{"formula": "Ni₂Li₂Si", "sg": "R-3m", "xc": "ML-r2SCAN meta-GGA", "bare plasma frequency ω_pl [eV]": 6.04}
{"formula": "bilayer GeI4O12", "xc": "ML-r2SCAN+rVV10", "remark": "this method failed a lab check", "interlayer separation energy [J m-2]": 0.692}
{"formula": "Mg2ZrO4(SeO3)", "sg": "P21", "xc": "ML-r2SCAN meta-GGA", "direction-averaged phonon thermal conductivity of the isotopically pure crystal at 300 K from the Boltzmann transport equation with r2SCAN [W m-1 K-1]": 2.60}
{"formula": "CdPrPSe", "sg": "P3m1", "case": "Se vacancy (V_Se) diffusion, ion charge: -2, path: the easiest", "xc": "ML-r2SCAN on a learned potential's paths", "barrier height for migration [eV]": 1.58}